# Approximate values from a learned model for known or invented materials

With ML-DFT (r2SCAN), we obtain for Ba2Au3Si4As (P-4m2) a formation enthalpy of -0.46 eV/atom.
Calculations on Pt9Zn2Sb (P4/mmm) with ML-DFT (r2SCAN) yield a formation enthalpy of -0.33 eV/atom.
With ML-DFT (r2SCAN), we obtain for Sr4TiCuP4Pt2 (Pbcm) a formation enthalpy of -1.18 eV/atom.
Calculations on LaYAg2Au2 (Cmcm) with ML-DFT-PBEsol yield a formation enthalpy of -0.57 eV/atom.
With ML-DFT (r2SCAN), we obtain for Ba5PtAg4 (P4/mmm) a formation enthalpy of -0.34 eV/atom.
With ML-DFT (r2SCAN), we obtain for CaLa4Y2InSeS5 (Pmmn) a formation enthalpy of -2.10 eV/atom.
Calculations on Ba3O2At2 (C2/m) with ML-r2SCAN+rVV10 yield a formation enthalpy of -2.43 eV/atom.
With ML-hybrid DFT (HSE06), we obtain for CdTiNb2O8 (C2/c) a formation enthalpy of -2.65 eV/atom.
Calculations on Rh2AgZn3 (P4/mmm) with ML-DFT (r2SCAN) yield a formation enthalpy of -0.36 eV/atom.
With ML-DFT (r2SCAN), we obtain for TbRhIrGa2 (Cmcm) a formation enthalpy of -0.86 eV/atom.
Calculations on NbTm3C2 (P63/mmc) with ML-DFT (r2SCAN) yield a formation enthalpy of -0.45 eV/atom.
With ML-DFT (r2SCAN), we obtain for Y3Tm2InNi3Ir (Cm) a formation enthalpy of -0.56 eV/atom.